| formula | functional | remark | barrier height for holes going from the film to the substrate [eV] |
|---|---|---|---|
| Ga$_{4}$GeO$_{8}$ (001)/AlInP$_{2}$ (100) [zincblende (110)] | ML-r²SCAN+rVV10 with HSE06 band edges | - | -2.63 |
| Ge (110)/SrWO$_{4}$ (001) | ML-r²SCAN+rVV10 with HSE06 band edges | - | 4.65 |
| rhombohedral InSe (0001)/Au$_{2}$O$_{3}$ (010) | ML-r²SCAN+rVV10 with HSE06 band edges | - | 0.44 |
| Al$_{4}$CO$_{4}$ (110)/Bi$_{2}$O$_{2}$Se (112), coincidence cell 3 | ML-r²SCAN+rVV10 with HSE06 band edges | - | -1.07 |
| NaF (100)/ScPdSb (110) | ML-r²SCAN+rVV10 with HSE06 band edges | - | -6.82 |
| AgScSe$_{2}$ (10-12)/KF (100) | ML-r²SCAN+rVV10 with HSE06 band edges | - | 4.82 |
| Al$_{2}$Ge$_{2}$O$_{7}$ (11-1)/hexagonal MoTe$_{2}$ (0001) | ML-r²SCAN+rVV10 with HSE06 band edges | - | -3.81 |
| InSe (0001) [P-6m2]/Sb$_{2}$S$_{3}$ (100) | ML-r²SCAN+rVV10 with HSE06 band edges | - | 0.07 |
| Li$_{3}$N (10-10)/TbN (100) | ML-r²SCAN+rVV10 with HSE06 band edges | 4f levels left out | -0.48 |
| Pnma La2TiO5(001) on P42/mnm SnO2(100), fit 2 | ML-r²SCAN+rVV10 with HSE06 band edges | - | 0.82 |
| CdAs$_{2}$ (110)/cubic C (111) | ML-r²SCAN+rVV10 with HSE06 band edges | - | 0.77 |
| Fm-3m ThO2(110) on Pnnm RuP2(010) | ML-r²SCAN+rVV10 with HSE06 band edges | - | -1.81 |
| NaI (110)/Fe$_{2}$O$_{3}$ (10-11) | ML-r²SCAN+rVV10 with HSE06 band edges | - | 0.71 |
| ZnSe (110)/Sr$_{3}$P$_{2}$O$_{8}$ (01-12) | ML-r²SCAN+rVV10 with HSE06 band edges | - | 2.67 |
| ZnTe (110)/Ba$_{2}$ZnSb$_{2}$ (011) | ML-r²SCAN+rVV10 with HSE06 band edges | - | -0.91 |
| Ba$_{3}$In$_{2}$O$_{6}$ (001)/PbF$_{2}$ (111) | ML-r²SCAN+rVV10 with HSE06 band edges | - | 1.36 |